Throughout this document, values are a machine-learned model's estimates of what the named functional would produce, not calculations or measurements. Some random noise has been added.

For reference, the ML-HSE06 incremental interstitial binding energy for interstitial Na held at a vacant site bordered by four Zn in substitutional positions in Si (remark: all defects neutral) is about 2.9 eV.
With the ML-HSE06 functional, the pair binding energy (neutral charge states, negative if unbound) for the Au_i defect directly beside the Ru-on-Ge substitution in SiGe, ordered as zinc blende (the real alloy is random) works out to 1.56 eV.
For a single B atom replacing Si as a nearest neighbour of the Se_Si substitutional defect in SiGe, the ML-HSE06 neutral-pair binding energy (positive when the pair is more stable than its separate neutral parts) is 1.5 eV.
Here the pair binding strength (energy by which the neutral pair lies below its separate neutral constituents) for one Li atom in place of a host Ge atom and a single Sc atom replacing Ge in adjacent positions in the SiGe (F-43m) lattice is given by ML-HSE06 as 3.2 eV.
ML-HSE06 | the 1NN complex of one B atom in an interstitial position with the vanadium-on-Ge substitution in SiGe (F-43m) (remark: all defects neutral) | pair binding energy | 2.25 eV
We consider the Mo_i defect held at a dopant-vacancy complex of composition Be2V in Ge, for which the ML-HSE06 interstitial trapping energy (energy before capture minus energy after, neutral charge states throughout) is 2.66 eV.
Our ML-HSE06 estimate of the neutral-state binding energy for Sb at a site normally held by Ge directly beside the O_Ge substitutional defect in Ge is 1.03 eV.
The ML-HSE06 value of the defect-pair binding energy for a vacant Si site with Fe on the Si sublattice as its nearest neighbour in SiGe (remark: all defects neutral) is 0.39 eV.
For interstitial Cu and Be on the Ge sublattice side by side in SiGe, ordered as zinc blende (the real alloy is random), the ML-HSE06 neutral-pair binding energy (positive when the pair is more stable than its separate neutral parts) is about 1.7 eV.
Evaluating the neutral-pair binding energy for Ni at a site normally held by Ge directly beside interstitial Pt in SiGe, ordered as zinc blende (the real alloy is random) with ML-HSE06 gives about 1.63 eV.
Method: ML-HSE06; property: binding energy (separated minus paired, all defects neutral); structure: the first-neighbour pair formed by an extra N atom between lattice sites and Ta at a site normally held by Si in SiGe, ordered as zinc blende (the real alloy is random); value: 2.96 eV.
